Task: estimate the ML-r2SCAN+rVV10 result for monoclinic C13H14N4OS in P2_1.
Answer: formation energy from the elements -0.05 eV per atom

Task: estimate the ML-r2SCAN result for orthorhombic Co3Pd in Immm.
Answer: formation energy from the elements 0.05 eV per atom

Q: What does ML-r2SCAN+rVV10 give for monoclinic Ge2TeS6 in P2_1/c?
A: The formation energy from the elements is -0.22 eV per atom.

Task: estimate the ML-r2SCAN result for MnIr6In5 in Cmmm.
Answer: formation energy from the elements -0.24 eV per atom